Machine-learning estimates, not calculations

Crystal  Method  Remark  Result
C2/m CuAl(10-1) on Cmcm HfSi2(010)  ML-predicted r2SCAN+rVV10  -  work of separation per unit area 3.19 J m⁻²
Ti5Si4(001) (P4_12_12)/AuSn4(010) (Ccce) interface  ML-predicted r2SCAN+rVV10  -  work of separation per unit area 2.15 J m⁻²
Zn(0001) (P6_3/mmc)/NbAs(103) (I4_1md) interface  ML-predicted r2SCAN+rVV10  -  work of separation per unit area 1.21 J m⁻²
ThTe(110) (Pm-3m)/CoSi2(111) (Fm-3m) interface  ML-predicted r2SCAN+rVV10  -  work of separation per unit area 2.15 J m⁻²
I-42m Cu2CdSiTe4(001) on F-43m HfPdSn(100)  ML-predicted r2SCAN+rVV10  -  work of separation per unit area 1.7 J m⁻²
Sr(001) coating on FeB-type HfSi(111)  ML-predicted r2SCAN+rVV10  this method has passed no lab check, and failed one on pairs that react  interface separation energy 1.52 J m⁻²
Hf2S(10-10) (P6_3/mmc)/AlInAs2(100) (P-4m2) [zincblende (110)] interface  ML-predicted r2SCAN+rVV10  this method failed a lab check: work of separation  work of separation per unit area 1.36 J m⁻²
SrRuO3(010) (Pnma)/AuSn(0001) (P6_3/mmc) interface  ML-predicted r2SCAN+rVV10  -  work of separation per unit area 1.52 J m⁻²